Surrogate-model predictions

cubic Yb(110)/monoclinic InTaO$_{4}$(110) interface
functional: ML-r2SCAN+rVV10
remark: this method failed a lab check: work of separation
work of separation (WoS): 3.12 J/m2

cubic MgPd(110)/monoclinic TaSe$_{3}$(10-1) interface
functional: ML-r2SCAN+rVV10
work of separation (WoS): 0.8 J/m2

CrSi2-type TaGe$_{2}$(0001)/cubic Laves phase NdMg$_{2}$(100) interface
functional: ML-r2SCAN+rVV10
work of separation (WoS): 2.55 J/m2

F-43m InP(100) on Fm-3m Rb2Se(110)
functional: ML-r2SCAN+rVV10
work of separation (WoS): 0.67 J/m2

cubic FeNi$_{3}$(110)/Cu3Au-type HfIr$_{3}$(110) interface
functional: ML-r2SCAN+rVV10
work of separation (WoS): 4.38 J/m2

cubic ScSb(100)/cubic PtP$_{2}$(100) interface
functional: ML-r2SCAN+rVV10
remark: this method failed a lab check: work of separation
work of separation (WoS): 1.6 J/m2

anti-ThCr2Si2-type Gd$_{2}$BiO$_{2}$(001)/tetragonal Ta$_{2}$B(101) interface
functional: ML-r2SCAN+rVV10
work of separation (WoS): 3.09 J/m2

orthorhombic SrCaGe(100)/rhombohedral AlF$_{3}$(10-11) interface
functional: ML-r2SCAN+rVV10
work of separation (WoS): 0.98 J/m2